Approximate values: calculated results with some random noise added.

The approximate PBE0 value of the transition level above valence band (+2/+1) for the Ge–Cu complex (Ge(Si)–Cu(i)) in quartz (SiO2) (P3221) is about 2.0 eV.
Applied to the N–vacancy complex (N(O)–Va(O)) in bixbyite Y2O3, approximate hybrid DFT (HSE06) gives the transition level above valence band (+2/+1) as about 1.4 eV.
System: the S–vacancy complex (S(O)–Va(O)) in β-Ga2O3 (C2/m) (remark: S_O–v_O(+6) may not be converged; the host may rearrange around S_O–v_O(+6)); functional: approximate hybrid DFT (HSE06); transition level above valence band (+6/+4): about 0.5 eV.
Note that the approximate DFT (r2SCAN) transition level above valence band (+2/+1) for the Al–Ge complex (Al(Y)–Ge(Y)) in cubic Y2O3 (Ia-3) is about -0.04 eV.
